Task: estimate the ML-r²SCAN+U+rVV10 result for Fe3SBr6Cl [Cm].
Answer: mean electron effective mass 11 electron masses